According to ML-hybrid DFT (HSE06), K2Al2O3F2 in C2/m has a predicted band gap of 5.86 eV.
At the ML-r2SCAN+rVV10 level, the (102) surface of Ba3Sb2MgO9 in I41/amd shows a surface energy of 1.36 J/m².
At the ML-PBE0 level, Ba2SiO3(PtN2) in P-62m (remark: without LO-TO splitting) shows a top optical phonon of 1151 cm⁻¹.
At the ML-r2SCAN with HSE06 band edges level, AlN(000-1) contacted by SrVO3 (remark: this method failed a lab check) shows an electron barrier of 4.32 eV.
At the ML-r2SCAN+rVV10 level, SrAg2GeSe4 in Ama2 shows a bulk modulus of 42.8 GPa.
According to ML-r2SCAN+rVV10, orthorhombic CdP2(100) covered by trigonal PtSe2(0001) (remark: this method failed a lab check) has a work of separation of 0.44 J/m².
At the ML-r2SCAN and r2SCAN+rVV10 level, NbCl4 in C2/m shows an electronic permittivity of 4.27.
According to ML-HSE06 with spin–orbit coupling, In0.1875Ga0.8125P/In0.1875Al0.8125As0.5625P0.4375 on InP(001) (remark: this method failed a lab check) has a hole barrier from the first layer into the second of 0.31 eV.
At the ML-DFT (r2SCAN) level, Th2Al3CrPt4 in Imma shows a predicted band gap of 0.00 eV.
According to ML-r2SCAN+rVV10, Y3ScTe4 in Pmmn has a predicted band gap of 0.00 eV.
According to ML-BEEF-vdW, NiGaSb in R-3m has a predicted band gap of 0.00 eV.
According to ML-HSE06 with spin–orbit coupling, Si0.0625Ge0.9375/Si0.375Ge0.625 on Si0.5Ge0.5(001) (remark: this method failed a lab check) has an electron barrier from the first layer into the second of -0.13 eV.
At the ML-r2SCAN+U level, the (0001) surface of Sr3NiPtO6 in R-3c shows an ionization potential of 3.90 eV.
According to ML-r2SCAN+rVV10 with HSE06 band edges, cubic CoGa(110)/TiO2(110) [P42/mnm], coincidence cell 4 (remark: this method failed a lab check) has an electron barrier of 0.49 eV.
At the ML model of a dielectric-dependent hybrid with spin–orbit coupling level, SrSnO3/KTa0.5Nb0.5O3 on K0.5Na0.5NbO3(001) (remark: this method failed a lab check) shows a hole barrier from the first layer into the second of -0.52 eV.
At the ML-r2SCAN+rVV10 level, GaS monolayer supported on ZrSiTe shows a unrelaxed work of separation of 0.24 J/m².
According to ML-DFT (r2SCAN), W7Ga2 in P-31m has a plasma frequency of 3.93 eV.
According to ML-DFT (r2SCAN), Mn2Rh5GeB2 in P4/mbm has a bulk modulus of 219 GPa.
According to ML-DFT (r2SCAN), Ta20.1Si12.8O49.7N17.4 glass (remark: a learned potential made the glass) has a formation energy of -2.35 eV/atom.
At the ML-DFT (r2SCAN) level, Ca3In8Cu3Ge2Pd10 in Pm shows a shear modulus of 28.0 GPa.
According to ML-DFT (r2SCAN), Tl2TiO3 in P21/m has a shear modulus of 13.4 GPa.
According to ML-r2SCAN+rVV10, LiAgPd2Br4 in I-42m has a hole mass of 1.52 m_e.
At the ML-r2SCAN+rVV10 level, amorphous Zr90Ba10 oxide (remark: a learned potential made the glass) shows a density of 5.44 g/cm³.
At the ML-r2SCAN on a learned potential's paths level, Mn migration by the vacancy mechanism in MnBi2 in I4/mcm (path: the easiest) shows a migration barrier of 0.73 eV.
At the ML-r2SCAN+rVV10 level, the (0001) surface of Na2ScSbSe4 in R-3m shows a surface energy of 0.51 J/m².
At the ML-r2SCAN+rVV10 level, a neutral Se vacancy in Cd4MgSe5 in I-4 (Se-rich) shows a defect formation energy of 3.05 eV.
According to ML-DFT (r2SCAN), BaV on top of HfO2 (remark: a learned potential made the glass) has a unrelaxed work of separation of 2.48 J/m².
At the ML-DFT (r2SCAN) level, K2Cu3F8 in C2/m shows an energy of formation of -2.22 eV per atom.
At the ML-r2SCAN+rVV10 level, amorphous Co15N64H21 at 3.210 g/cm³ (remark: a learned potential made the glass) shows a Young's modulus of 432 GPa.
At the ML model of a dielectric-dependent hybrid with spin–orbit coupling level, β-In0.25Ga1.75O3/β-AlGaO3 on β-Al1.25Ga0.75O3(001) (remark: this method failed a lab check) shows an electron barrier from the first layer into the second of 1.27 eV.
At the ML-r2SCAN+rVV10 with HSE06 band edges level, a Mn substitutional on Sc in ScSb3Te6 in R-3m (under the most favorable growth conditions for the defect) (remark: further charges may be stable) shows a formation energy with Fermi level in mid gap of -0.21 eV.
At the ML-r2SCAN+rVV10 level, NbSe2IBr in P-1 shows a hole mass of 2.42 m_e.